ML estimates for possibly hypothetical materials (not first-principles results):

When Pb2Pd3Sn3Sr6Se20 (space group #35) is calculated with ML-r2SCAN+rVV10, the shear modulus is 19.2 GPa.